At the ML-r2SCAN+rVV10 level, Ag8Sb8Te21S3 (No. 160) shows a compression modulus of 34.1 GPa.